Values estimated by a neural network for materials that may not exist:

* a-Co₀.₇₄P₀.₂₆: ML-r2SCAN meta-GGA (remark: a learned potential made the glass) formation energy -0.17 eV/atom
* Rb₄(F₂As₂O₇)₂·F₂O (space group C2/c, No. 15), point defect V_F: ML-r2SCAN with HSE06 band edges (remark: further charges may be stable) transition level above valence band (+1/0) 2.41 eV